Cs on the Cd site in Cs2RbCd3Sb3 [No. 148] was studied in ML-HSE06 (remark: further charges may be stable), where its (0/−) acceptor level above the valence band equals 0.15 eV.
Within ML-r2SCAN, Ca5Zn2Si(001) [No. 140] is found to have a work function of 3.29 eV.
Within ML-r2SCAN+rVV10 with HSE06 band edges, the I4/mmm Pt2Si (112)/I-42m Cu2CdGeSe4 (001) contact (remark: this method failed a lab check) is found to have a Schottky barrier height for electrons of 0.15 eV.
V(110) on Li2SiO3(100) (lithium metasilicate structure) was studied in ML-r2SCAN+rVV10 (remark: this method failed a lab check), where its ideal work of separation (W_sep) equals 0.83 J m-2.
Co on Mg's site in Ni2MgO3 [P-3m1] (in the growth that favours it most) was studied in ML-r2SCAN with HSE06 band edges (remark: further charges may be stable), where its formation energy with the Fermi level at midgap equals 0.22 eV.
Sn3Te2I2 [No. 12] was studied in ML-r2SCAN+rVV10, where its hole eff. mass equals 0.204 mₑ.
Within ML-r2SCAN, Co3Ga in contact with HfSiO4 (remark: a learned potential made the glass) is found to have an ideal work of separation with unrelaxed surfaces of 0.67 J m-2.
Within ML-r2SCAN, La3Pm2Si5 [P63/mmc] is found to have a formation energy from the elements of -0.80 eV atom⁻¹.
Within ML-r2SCAN+U, NdTi(PO4)2 [No. 5] is found to have a bulk modulus of 95 GPa.
Within ML-r2SCAN, Ba4V3As13O31 [No. 14] is found to have a high-frequency relative permittivity of 3.75.
BiLuCu2W4O16 [P1] was studied in ML-HSE06, where its predicted E_g equals 2.53 eV.
Within ML-r2SCAN+rVV10, the (10-11) surface of PbSnF6 [R-3] is found to have an IP of 8.37 eV.
Within ML-r2SCAN+rVV10, GaGeAs [No. 31] is found to have an average electron effective mass of 0.113 mₑ.
Y0.45Hf0.35Al0.2O1.675 glass was studied in ML-r2SCAN with HSE06's shift (remark: a learned potential made the glass; this method failed a lab check), where its predicted Tauc gap equals 5.59 eV.
Within ML-DD-RSH-CAM, a Te interstitial in SrTe [No. 225] (remark: further charges may be stable) is found to have a (+/0) donor level above the valence band of 0.42 eV.
Within ML-r2SCAN+rVV10 with HSE06 band edges, Fd-3m ZnGa2O4 (100)/Cmcm DyCl3 (001), coincidence cell 2 (remark: 4f levels left out) is found to have a VBM of ZnGa2O4 relative to DyCl3 of -0.88 eV.